compound; symmetry; case; theory; result
Cu₅₅Au₄Co₇; P-1; (001)-oriented surface; ML-r²SCAN; surface energy γ 1.35 J m⁻²
Ag2MnTeO6; R3; -; ML-r²SCAN+U; electron effective mass m* 0.77 m₀